ML-r²SCAN gives Mn2Tm3Ge3 in Cmcm an elastic modulus c11 of 165 GPa.
ML-r²SCAN gives ZrAl2O5 in C2/c (at 300 K) a percentage of the inverse lifetime of heat-carrying phonons due to four-phonon collisions of 6.0.
ML-r²SCAN gives Fe0.83Ni0.04Ge0.13 amorphous alloy (remark: a learned potential made the glass) an average bond distance of 2.594 Å.
ML-r²SCAN gives Cu3Ni2Mg in P6/mmm an interband ε_2 at 1.25 eV of 22.7.
ML-r2SCAN+rVV10 gives PdTeSe4 in P2/m a lattice vibrational free energy at 100 K of 17.8 meV per atom.
ML-r²SCAN predicts that VZn2Sb in P4/mmm has a T_vis of a 10 nm film of 17.8 %.
ML-r2SCAN+SOC predicts that Ni2In-type strontium hydride has a spin-splitting energy ΔE (VB) of 0.00 meV.
ML-r²SCAN predicts that Rh6Co5Si in P-3m1 has a saturation magnetization of 1.088 T.